# Values estimated by a neural network for known or invented materials (not simulated directly)

| Formula | Space group | System | Functional | Result |
|---|---|---|---|---|
| KAuIn2S4 | P-3m1 | (10-10) surface | ML-r2SCAN+rVV10 | surface energy γ 0.45 J m-2 |
| LiYS2 | P-1 | (01-1) surface | ML-r2SCAN+rVV10 | E$_{vac}$ − E$_{VBM}$ 5.63 eV |